LaGaWO6(111) (space group P4/m), from the bulk band edges
functional: ML-DFT-r2SCAN
IP: 7.14 eV

Sr2NI(0001) (space group R-3m)
functional: ML-r2SCAN+rVV10
IP: 5.48 eV

monolayer Sb2Te3 on Zn(0001)
functional: ML-r2SCAN+rVV10 with HSE06 band edges
remark: this method failed a lab check
n-type SBH: -0.18 eV

CoAl(110) bonded to TiAl-terminated Ti3AlC(001) (antiperovskite structure)
functional: ML-r2SCAN+rVV10
remark: this method failed a lab check
W_sep: 3.35 J/m2

Hf3Nb2B6 (space group Pnma), neutral Nb vacancy, in the niobium-rich limit
functional: ML-DFT-r2SCAN
defect formation energy: 4.18 eV

Ni5Ir2Ca (space group Fmmm)
functional: ML-DFT-r2SCAN
estimated bandgap energy: 0.00 eV

Nb4ZnC2P (space group P-6m2)
functional: ML-DFT-r2SCAN
intraband plasma frequency: 3.37 eV

amorphous Ge2Se89Te9
functional: ML-r2SCAN+rVV10
remark: a learned potential made the glass
energy of formation: 0.09 eV atom⁻¹

CoRh2Ir (space group I-4m2)
functional: ML-DFT-PBEsol
shear modulus G: 167 GPa

Cu3Be2B3Te8(201) (space group P-4)
functional: ML-r2SCAN+rVV10
IP: 4.97 eV

Cu5MoO4 (space group P21/c)
functional: ML-DFT-r2SCAN
estimated bandgap energy: 0.00 eV

ZrTaAl3Zn3B16 (space group P3m1)
functional: ML-DFT-r2SCAN
estimated bandgap energy: 0.00 eV

amorphous Al62Si33B5 oxynitride with 34% N
functional: ML-r2SCAN with HSE06's shift
remark: a learned potential made the glass; this method failed a lab check
estimated Tauc band gap: 5.14 eV

FeSb6Rh(101) (space group P-4m2)
functional: ML-DFT-r2SCAN
work function Φ: 4.63 eV

TiW3C4(11-20) (space group R3m)
functional: ML-DFT-PBEsol
work function Φ: 4.63 eV

Al (space group P6_3/mmc), isolated Cu impurity
functional: ML-DFT-r2SCAN
E_sol relative to the pure solute element: -0.01 eV